Estimated by a model fitted to DFT

- PdAs2(100) deposited on CsAu(100): ML-r²SCAN+rVV10 (remark: this method failed a lab check: work of separation) work of separation 1.1 J/m²
- GaP(100) deposited on Cu2ZnGeSe4(001): ML-r²SCAN+rVV10 work of separation 1.4 J/m²
- Nb3B4(001) deposited on LaMg2(111): ML-r²SCAN+rVV10 work of separation 2.8 J/m²
- SrMg2N2(10-11) deposited on RbTmS2(10-14): ML-r²SCAN+rVV10 work of separation 0.7 J/m²